Machine-learning estimates, not calculations

Within ML-predicted r2SCAN+rVV10, orthorhombic NiGe(001) covered by tetragonal Zr3Te(110) is found to have a work of separation W_sep of 4.16 J/m^2.
orthorhombic BaBr2(001) covered by rhombohedral PdCoO2(0001) was studied in ML-predicted r2SCAN+rVV10 (remark: this method failed a lab check: work of separation), where its work of separation W_sep equals 1.22 J/m^2.
monoclinic Nb2Se(100) covered by D03 LaMg3(111) was studied in ML-predicted r2SCAN+rVV10, where its work of separation W_sep equals 1.72 J/m^2.
Al3Sc(111) bonded to quartz-type SiO2(0001) was studied in ML-predicted r2SCAN+rVV10 (remark: this method failed a lab check: a work of adhesion's change between two substrates), where its work of separation W_sep equals 0.3 J/m^2.
Within ML-predicted r2SCAN+rVV10, trigonal CaIr2P2(10-10) covered by tetragonal HgCdTe2(100) [zincblende (110)] is found to have a work of separation W_sep of 1.02 J/m^2.
Within ML-predicted r2SCAN+rVV10, L12 VRh3(111) covered by hexagonal Nb2GaC(0001) is found to have a work of separation W_sep of 5.51 J/m^2.
Y(0001) on ScB2(10−11) (aluminium diboride structure) was studied in ML-predicted r2SCAN+rVV10 (remark: this method has passed no lab check, and failed one on pairs that react), where its work of separation W_sep equals 2.68 J/m^2.
Within ML-predicted r2SCAN+rVV10, cubic HfO2(110) covered by rock-salt KI(110) is found to have a work of separation W_sep of 0.52 J/m^2.
Within ML-predicted r2SCAN+rVV10, hexagonal Ti2InN(0001) covered by CsCl-type NdHg(111) is found to have a work of separation W_sep of 2.89 J/m^2.
Within ML-predicted r2SCAN+rVV10, cubic Ir(111) covered by rutile IrO2(101) is found to have a work of separation W_sep of 2.75 J/m^2.
Within ML-predicted r2SCAN+rVV10, cubic Ba3SnO(100) covered by oP10-CrB4(100) is found to have a work of separation W_sep of 2.89 J/m^2.
orthorhombic BaGeO3(001) covered by cubic ZrIr3(111) was studied in ML-predicted r2SCAN+rVV10 (remark: this method failed a lab check: work of separation), where its work of separation W_sep equals 1.43 J/m^2.
L12 NbRh3(100) covered by orthorhombic Mo2C(010) was studied in ML-predicted r2SCAN+rVV10, where its work of separation W_sep equals 4.87 J/m^2.
bcc Na(100) covered by hexagonal NbN(10-11) was studied in ML-predicted r2SCAN+rVV10, where its work of separation W_sep equals 1.08 J/m^2.
rhombohedral Ba2PCl(0001) covered by orthorhombic PbBr2(001) was studied in ML-predicted r2SCAN+rVV10, where its work of separation W_sep equals 0.48 J/m^2.
Within ML-predicted r2SCAN+rVV10, I4/mmm WSi2(001) on P6/mmm LaZn5(11-21) is found to have a work of separation W_sep of 2.63 J/m^2.